| Formula | Space group | System | Method | Result |
|---|---|---|---|---|
| trigonal Rb₂PtC₂(112̄0)/orthorhombic KO(110) junction | - | - | ML-r2SCAN+rVV10 | interface dipole 0.68 eV |
| hexagonal TaInTe₂ | P6₃/mmc | - | ML-DFT (r2SCAN) | least unscreened plasma energy over polarisations 2.55 eV |
| cubic SnGaAl | F4̄3m | - | ML-DFT (r2SCAN) | wavelength (dip in reflectance) 454 nm |
| NaAgF4 | C2/m | at 300 K | ML-DFT (r2SCAN) | lattice thermal conductivity in 100 nm grains 1.93 W/(m K) |
| Ba2CuAuP2 | Fmmm | - | ML-DFT (r2SCAN) | resistivity times mean free path 162 ×10⁻¹⁶ Ω m² |
| MgAl4O7 | Pmn21 | - | ML-DFT (r2SCAN) | largest shear thickness coupling k2 6.8 % |
| monoclinic ZnCuGe₂O₆ | C2/c | - | ML-DFT (r2SCAN) | elastic constant (C33) 211 GPa |
| Hf2Rh5Mg | P-6c2 | - | ML-DFT (r2SCAN) | reflectance (650 nm) 54.6 % |
| monoclinic MgIBr | P2₁/m | - | ML-r2SCAN + SOC | conduction spin splitting 0.0 meV |
| trigonal Ga₈Cu₂₁Ge₃As₄Pd₂₈ | P31m | - | ML-DFT (r2SCAN) | colour CIELAB (L*) 79.7 |
| orthorhombic AlGaPd₂Sr₂ | Ibam | - | ML-DFT (r2SCAN) | absorption of a small sphere in water (700 to 1350 nm) 4.76 μm²/μm³ |
| monoclinic AlPoBr | P2₁/c | - | ML-r2SCAN+rVV10 shifted to the HSE06 gap | direct absorption at 589 nm 0.0 per μm |